Li2RuO6H6 [P-3] | ML-r2SCAN+rVV10 shifted to the HSE06 gap | theoretical maximum power conversion efficiency of a 0.5 μm thick solar cell from direct absorption: 6.2 %
Zn4CoTa10O30 [Imm2] | ML-r2SCAN+U shifted to the HSE06 gap | theoretical maximum power conversion efficiency of a 0.5 μm thick solar cell from direct absorption: 0.0 %
BiAgBaF6 [P42nm] | ML-r2SCAN shifted to the HSE06 gap | theoretical maximum power conversion efficiency of a 0.5 μm thick solar cell from direct absorption: 0.0 %
CrPdF6 [P-1] | ML-r2SCAN+U shifted to the HSE06 gap | theoretical maximum power conversion efficiency of a 0.5 μm thick solar cell from direct absorption: 12.3 %
NpSc3Cs4S8 [R-3m] | ML-r2SCAN shifted to the HSE06 gap | theoretical maximum power conversion efficiency of a 0.5 μm thick solar cell from direct absorption: 29.0 %
Sr4AsBr5 [C2/m] | ML-r2SCAN+rVV10 shifted to the HSE06 gap | theoretical maximum power conversion efficiency of a 0.5 μm thick solar cell from direct absorption: 10.4 %
Sn3Ca2O8 [C2/m] | ML-r2SCAN shifted to the HSE06 gap | theoretical maximum power conversion efficiency of a 0.5 μm thick solar cell from direct absorption: 0.0 %
AlCsSe3 [P21/c] | ML-r2SCAN+rVV10 shifted to the HSE06 gap | theoretical maximum power conversion efficiency of a 0.5 μm thick solar cell from direct absorption: 2.6 %